Estimates from a network trained on simulations for materials that may not exist:

When Ho8CuIn2 in C2/m, No. 12 is calculated with ML-DFT-r2SCAN, the lowest unscreened intraband plasma energy over electric-field directions is 1.64 eV.

When Nb2Fe3GeN in R3m, No. 160 is calculated with ML-DFT-r2SCAN, the elastic tensor component C11 is 339 GPa.

When MoH16C8O2I2 in P-1, No. 2 is calculated with ML-r²SCAN+rVV10, the minimum lattice thermal conductivity is 0.678 W/(m K).

We ran ML-DFT-r2SCAN on Cu3Zn2Al in Cmmm, No. 65 and found that its imaginary part of the interband dielectric function at 1.25 eV is 2.29.

When Ba3MgPa2O9 in P-3m1, No. 164 is calculated with ML-GW (G0W0@r²SCAN), the predicted spin-orbit-corrected direct band-gap energy is 5.71 eV.

When CaPt4Ti in P-6m2, No. 187 is calculated with ML-DFT-r2SCAN, the Poisson coefficient is 0.332.

When LaMg5Pd2 in Immm, No. 71 is calculated with ML-DFT-r2SCAN, the DOS at EF is 0.538 per eV per atom.

When Hf3IrAu2Zn3 in P-62m, No. 189 is calculated with ML-DFT-r2SCAN, the absorptive part ε2 of the interband dielectric function averaged from 800 to 2500 nm is 32.0.